Estimated by a model fitted to DFT

Crystal; Space group; System; Functional; Remark; Result
AlN; -; Mo_i(0), wurtzite; ML-r2SCAN; -; kinetic barrier to long-range diffusion 2.24 eV
tetragonal SrTiO3; -; complex of one K atom in place of a host Ti atom and interstitial N at nearest-neighbour separation; ML-estimated HSE06; shallow levels aren't counted; +2/+1 transition level relative to the CBM (downward) 2.48 eV
3C-SiC; -; O in interstitial configuration with charge +2; ML-predicted r2SCAN; -; migration barrier 3.47 eV
InGaZnO4; P2/m; Sn on the Ga site next to an In_i interstitial, an ordered alloy; estimated HSE06; shallow levels aren't counted; energy of the +4/+2 transition above the valence band top 1.94 eV
alpha-quartz SiO2; -; Al on the Si sublattice and the Re_Si substitutional defect on neighbouring sites; ML-HSE06; shallow levels aren't counted; +2/+1 level, VBM-referenced 1.28 eV
Si-I; -; Be on Si's site next to interstitial Ni; ML-HSE06; -; binding energy (positive if they attract) (between neutral defects) 1.15 eV
zinc-blende SiGe; F-43m; Au_Ge-S_Si pair, an ordered alloy; surrogate HSE06; -; binding energy in the neutral charge state 2.04 eV
monoclinic ZrO2; -; Cu occupying one Zr site with a single Ta atom replacing Zr as its nearest neighbour; ML-estimated HSE06; shallow levels aren't counted; CBM-referenced depth of ε(+1/0) 4.42 eV
o-HfO2; Pca21; complex of Ni on the Hf site and a H interstitial; estimated HSE06; -; binding energy (positive if they attract) (between neutral defects) 4.68 eV
zinc-blende BAs; -; As monovacancy and an extra Cr atom between lattice sites side by side; estimated HSE06; shallow levels aren't counted; 0/-1 level relative to the VBM 1.48 eV
α-Al2O3; -; I_O-V_O pair carrying total charge +1; ML-predicted r2SCAN; -; migration barrier 4.88 eV
quartz-type GeO2; -; Ge vacancy next to an O_i interstitial; surrogate HSE06; shallow levels aren't counted; E_C − ε(0/-1) 2.04 eV
wurtzite GaN; -; complex of I at a site normally held by N and a vacancy on the N sublattice at nearest-neighbour separation; ML-predicted HSE06; -; Fermi-level-dependent binding energy at the valence band's top -0.94 eV
HfZrO4; Pc; Cu_i-Mn_i complex, an ordered alloy; estimated HSE06; shallow levels aren't counted; E(-2/-3) − E_VBM 5.49 eV
zinc-blende AlAs; -; nearest-neighbour configuration of the Ti_Al substitutional defect and Te at a site normally held by As; estimated HSE06; -; pair binding energy (Te_As(+1) + Ti_Al(-1) → Te_As–Ti_Al(0)) 0.81 eV
orthorhombic Si2N2O; -; Ga_O-O_N pair; ML-HSE06; -; binding energy for E_F pinned at the valence band's top -1.29 eV